Surrogate-model predictions

When a monoclinic Al₂O₃(100)/half-Heusler HoNiSb(110) junction is calculated with ML-predicted r²SCAN+rVV10, the work of separation per unit area is 0.67 J/m^2.
We ran ML-predicted r²SCAN+rVV10 on a cubic PbSe(110)/chalcopyrite ZnSnSb₂(110) junction and found that its work of separation per unit area is 0.87 J/m^2.
We ran ML-predicted r²SCAN+rVV10 on P63/mcm Zr5Ge3(10-10) on P-4m2 InGaP2(112) [zincblende (110)] (remark: this method failed a lab check: work of separation) and found that its work of separation per unit area is 2.69 J/m^2.
When a rock-salt TbAs(100)/antifluorite Li₂O(111) junction is calculated with ML-predicted r²SCAN+rVV10 (remark: this method failed a lab check: work of separation), the work of separation per unit area is 0.53 J/m^2.
When Pnma Ni3B(010) on P4/mmm BaNb7O9(001) is calculated with ML-predicted r²SCAN+rVV10, the work of separation per unit area is 2.16 J/m^2.
When a cubic BaMoO₃(111)/hexagonal Zn(0001) junction is calculated with ML-predicted r²SCAN+rVV10, the work of separation per unit area is 1.96 J/m^2.
When delafossite-type PtCoO₂(112̄0) with a Pb(111) overlayer is calculated with ML-predicted r²SCAN+rVV10 (remark: this method has passed no lab check, and failed one on pairs that react), the interface separation energy is 1.66 J/m^2.
We ran ML-predicted r²SCAN+rVV10 on a tetragonal Mo₅Si₃(100)/cubic K₂SnCl₆(100) junction (remark: this method failed a lab check: work of separation) and found that its work of separation per unit area is 1.24 J/m^2.
We ran ML-predicted r²SCAN+rVV10 on a C15 HfMo₂(110)/hcp Lu(0001) junction and found that its work of separation per unit area is 3.63 J/m^2.
When a tetragonal CoPt(001)/tetragonal TiAl₃(101) junction is calculated with ML-predicted r²SCAN+rVV10, the work of separation per unit area is 4.3 J/m^2.
We ran ML-predicted r²SCAN+rVV10 on Ce(001) on B-ended YB2(0001) (aluminium diboride structure) (remark: this method has passed no lab check, and failed one on pairs that react) and found that its interface separation energy is 5.86 J/m^2.
We ran ML-predicted r²SCAN+rVV10 on a tetragonal ThOS(001)/defect chalcopyrite ZnIn₂Se₄(001) junction and found that its work of separation per unit area is 0.87 J/m^2.